NbSbTeI2 (C2/m) by ML-HSE06 → estimated VBM–CBM gap 0.94 eV
LiTlSnPbS3 (P-1) by ML-DD-RSH-CAM with spin-orbit coupling → estimated VBM–CBM gap 1.42 eV
C14H20Br2O2 (P21/c) by ML-HSE06 → estimated VBM–CBM gap 4.71 eV
Er2(SeO4)3 (P1) by ML-HSE06 (remark: 4f levels left out) → estimated VBM–CBM gap 6.04 eV
ordered Ba6AsRh2I1.8Cl1.2 (P3m1) by ML-HSE06 → estimated VBM–CBM gap 0.94 eV
Y27SbN26 (Fm-3m) by ML-HSE06 → estimated VBM–CBM gap 0.54 eV
Sr31TlAsSe31 (R3m) by ML-HSEsol → estimated VBM–CBM gap 1.55 eV
CaLa2PuH11 (Ama2) by ML-HSE06 → estimated VBM–CBM gap 1.57 eV